Estimates for ideal, clean interfaces

Compound  Functional  Work of separation [J/m2]
P4/nmm HfSiS(001) on top of Fm3̄m Pt(111)  surrogate r²SCAN+rVV10  1.8
P2₁/m Ir₄Si₅(001) on top of Cmcm ZrSi(010)  surrogate r²SCAN+rVV10  3.2
Pm-3m CsCl(100) on I41/a BaWO4(001)  surrogate r²SCAN+rVV10  0.5
Pnma PrScO₃(001) on top of P3̄m1 CaMg₂As₂(101̄1)  surrogate r²SCAN+rVV10  1